Estimated by a model fitted to DFT

## tetragonal SnF4(001) deposited on tetragonal GeO2(100)
ML-predicted r²SCAN+rVV10 results
interfacial work of separation: 0.2 J m⁻²

## tetragonal ZrSiS(001) deposited on tetragonal Ba2OTe(001)
ML-predicted r²SCAN+rVV10 results
remark: this method failed a lab check: work of separation
interfacial work of separation: 0.5 J m⁻²

## orthorhombic W2C(101) deposited on tetragonal TaAs(101)
ML-predicted r²SCAN+rVV10 results
interfacial work of separation: 4.2 J m⁻²

## tetragonal Ir3Si(001) deposited on trigonal Ti2O(01-11)
ML-predicted r²SCAN+rVV10 results
interfacial work of separation: 5.5 J m⁻²

## cubic AuZn(100) deposited on cubic Rb2TeCl6(100)
ML-predicted r²SCAN+rVV10 results
remark: this method failed a lab check: work of separation
interfacial work of separation: 0.3 J m⁻²

## β-PbF2(111) deposited on monoclinic XeF3(10-1)
ML-predicted r²SCAN+rVV10 results
interfacial work of separation: 0.3 J m⁻²

## Pbcn W2C(010) on P6/mmm ScB2(11-20)
ML-predicted r²SCAN+rVV10 results
interfacial work of separation: 4.8 J m⁻²

## cubic RuAl(110) deposited on P-AuBr(001)
ML-predicted r²SCAN+rVV10 results
remark: this method failed a lab check: work of separation
interfacial work of separation: 0.8 J m⁻²

## cubic ScB12(110) deposited on orthorhombic CaCl2(010)
ML-predicted r²SCAN+rVV10 results
remark: this method failed a lab check: work of separation
interfacial work of separation: 1 J m⁻²

## P-6m2 WN(10-10) on P63/mmc Hf2S(10-12)
ML-predicted r²SCAN+rVV10 results
interfacial work of separation: 3.9 J m⁻²

## TiAl(101)/PdSi(011) stack
ML-predicted r²SCAN+rVV10 results
remark: this method has passed no lab check, and failed one on pairs that react
interfacial work of separation: 3 J m⁻²

## hexagonal Pt2Si3(0001) deposited on rhombohedral CaCO3(0001)
ML-predicted r²SCAN+rVV10 results
remark: this method failed a lab check: work of separation
interfacial work of separation: 0.8 J m⁻²

## orthorhombic ScGe(111) deposited on orthorhombic PdSi(011)
ML-predicted r²SCAN+rVV10 results
interfacial work of separation: 2 J m⁻²

## Fm-3m KH(100) on Fm-3m LiCl(100)
ML-predicted r²SCAN+rVV10 results
interfacial work of separation: 0.2 J m⁻²

## monoclinic ZrS3(001) deposited on cation-ordered rock-salt Li3NbO4(110)
ML-predicted r²SCAN+rVV10 results
interfacial work of separation: 0.2 J m⁻²

## orthorhombic MgSiN2(010) deposited on cubic CdF2(110)
ML-predicted r²SCAN+rVV10 results
interfacial work of separation: 1.5 J m⁻²